Surrogate-model predictions

AlInAs2(001) (P-4m2) [zincblende (100)] on top of LaYO3(100) (Pnma) | ML-estimated r2SCAN+rVV10 | separation work 0.96 J m⁻²
VRh3(110) (Pm-3m) on top of ZrSe3(001) (P21/m) | ML-estimated r2SCAN+rVV10 (remark: this method failed a lab check: work of separation) | separation work 2.22 J m⁻²
I4/mmm TiAl3(101) on Cmc21 K2Se3(110) | ML-estimated r2SCAN+rVV10 (remark: this method failed a lab check: work of separation) | separation work 1.81 J m⁻²
P4/mmm TiAl(101) on C2221 BaNb2O6(001) | ML-estimated r2SCAN+rVV10 (remark: this method failed a lab check: work of separation) | separation work 1.93 J m⁻²
K(110) on V2C(110) (ζ-Fe2N structure) | ML-estimated r2SCAN+rVV10 (remark: this method has passed no lab check, and failed one on pairs that react) | ideal work of separation (W_sep) 1.02 J m⁻²
SrN6(011) (Fddd) on top of CsPbBr3(110) (Pm-3m) | ML-estimated r2SCAN+rVV10 | separation work 0.34 J m⁻²
I4/mmm WSi2(001) on Fm-3m CoSi2(111) | ML-estimated r2SCAN+rVV10 | separation work 3.22 J m⁻²
Ta3Al2C(110) (P4132) on top of RhTe(10-10) (P63/mmc) | ML-estimated r2SCAN+rVV10 | separation work 3.09 J m⁻²
P4/mmm PdHg(101) on C2/m In2Ge2O7(110) | ML-estimated r2SCAN+rVV10 (remark: this method failed a lab check: work of separation) | separation work 0.78 J m⁻²
PbTi3O7(101) (P21/m) on top of YCuS2(001) (Pnma) | ML-estimated r2SCAN+rVV10 | separation work 0.52 J m⁻²
K(110) on Ni2B(112) (CuAl2 structure) | ML-estimated r2SCAN+rVV10 (remark: this method has passed no lab check, and failed one on pairs that react) | ideal work of separation (W_sep) 1.42 J m⁻²
R-3c LaCuO3(01-12) on Pm-3m NbIr3(100) | ML-estimated r2SCAN+rVV10 | separation work 5.72 J m⁻²
Si3N4(10-10) (P31c) on top of CaZrO3(001) (Pnma) | ML-estimated r2SCAN+rVV10 | separation work 2.57 J m⁻²
NbN(10-10) (P-6m2) on top of LuMg(100) (Pm-3m) | ML-estimated r2SCAN+rVV10 | separation work 3.38 J m⁻²
Li(111) (Im-3m) on top of V2AlC(0001) (P63/mmc) | ML-estimated r2SCAN+rVV10 | separation work 2.27 J m⁻²
MgPd(111) (Pm-3m) on top of LaPd3(111) (Pm-3m) | ML-estimated r2SCAN+rVV10 | separation work 2.51 J m⁻²
Zr9S2(001) (I41/amd) on top of Ir(100) (Fm-3m) | ML-estimated r2SCAN+rVV10 | separation work 6.13 J m⁻²
WSi2(110) (I4/mmm) on top of PtGe2(010) (Pnnm) | ML-estimated r2SCAN+rVV10 | separation work 2.35 J m⁻²
TbTe(100) (Fm-3m) on top of Pt(100) (Fm-3m) | ML-estimated r2SCAN+rVV10 | separation work 3.18 J m⁻²
TaN(10-10) (P-6m2) on top of LaSn3(100) (Pm-3m) | ML-estimated r2SCAN+rVV10 | separation work 1.84 J m⁻²
MgO(110) covered by Sr(111) | ML-estimated r2SCAN+rVV10 (remark: this method failed a lab check: a work of adhesion's change between two substrates) | ideal work of separation (W_sep) 1.48 J m⁻²
PaIr3(111) (Pm-3m) on top of NaNO3(0001) (R-3c) | ML-estimated r2SCAN+rVV10 (remark: this method failed a lab check: work of separation) | separation work 1.67 J m⁻²
TmTl(100) (Pm-3m) on top of RbAlF4(111) (P4/mbm) | ML-estimated r2SCAN+rVV10 (remark: this method failed a lab check: work of separation) | separation work 1.06 J m⁻²
Fe3Al2Si4(010) (Cmcm) on top of Au(110) (Fm-3m) | ML-estimated r2SCAN+rVV10 | separation work 3.06 J m⁻²
Fm-3m TaC(100) on P4/nmm CaHBr(001) | ML-estimated r2SCAN+rVV10 (remark: this method failed a lab check: work of separation) | separation work 0.39 J m⁻²
PdCoO2(0001) (R-3m) on top of Li3N(11-20) (P6/mmm) | ML-estimated r2SCAN+rVV10 (remark: this method failed a lab check: work of separation) | separation work 3.3 J m⁻²
P63/mmc CrSb(10-10) on I-42d CdGeAs2(110) | ML-estimated r2SCAN+rVV10 (remark: this method failed a lab check: work of separation) | separation work 1.32 J m⁻²
BaF2(111) (Fm-3m) on top of Al4C3(0001) (R-3m) | ML-estimated r2SCAN+rVV10 | separation work 0.64 J m⁻²
ZrTe(11-20) (P-6m2) on top of Mg(10-11) (P63/mmc) | ML-estimated r2SCAN+rVV10 | separation work 1.23 J m⁻²
TiAl3(001) (I4/mmm) on top of LiPb(10-11) (R-3m) | ML-estimated r2SCAN+rVV10 | separation work 1.86 J m⁻²
SrSn2As2(0001) (R-3m) on top of KLaTe2(0001) (R-3m) | ML-estimated r2SCAN+rVV10 (remark: this method failed a lab check: work of separation) | separation work 0.25 J m⁻²
P4/nmm InBi(001) on I41md NbAs(001) | ML-estimated r2SCAN+rVV10 | separation work 1.96 J m⁻²